Estimates, from a fitted model

For each compound: ML-estimated volume per atom [Å³]; ML-estimated bulk modulus K [GPa]; ML-estimated ΔH_f [eV/atom]; ML-estimated θ_D [kelvins]
Rb2NiPdO4 18.46, 41.5, -1.22, 235
As1 Ca2 F4 Lu1 16.14, 72, -3.49, 350
Si0.53Sn0.47 (Fd-3m, no. 227) 26.2, 67, 0.05, 341
strontium lutetium sulfide SrLu2S4 23.4, 71, -2.36, 277
La33Fe13B18S34 (Im-3m) 19.66, 94, -1.52, 318
Ge1 Li1 O5 Sb1 11.69, 98, -1.95, 481
Br2C4Cs2H2O2S 20.6, 11.2, -0.76, 149
H4 Nd2 O12 S3 11.81, 54, -2.06, 365